Estimated by a model fitted to DFT

crystal  space group  case  functional  result
α-quartz SiO2  -  Ga replacing a Si atom next to Se in place of one O atom  ML-estimated HSE06  binding energy (positive if they attract) (Ga_Si(-1) + Se_O(0) → Ga_Si–Se_O(-1)) 0.52 eV
InGaZnO4  P2/m  one P atom in place of a host O atom immediately neighbouring Al occupying one Ga site, an ordered alloy  ML-predicted HSE06  binding energy (positive if they attract) (between neutral defects) -0.08 eV
o-HfO2  Pca21  substitutional Lu on the Hf site with a single P atom replacing Hf as its nearest neighbour  surrogate HSE06  binding energy (positive if they attract) (Lu_Hf(-1) + P_Hf(+1) → Lu_Hf–P_Hf(0)) 0.43 eV
tetragonal SrTiO3  -  Ga substituting for Ti and Sb occupying one Sr site on neighbouring sites  ML-HSE06  binding energy for E_F pinned at the conduction band's bottom 0.02 eV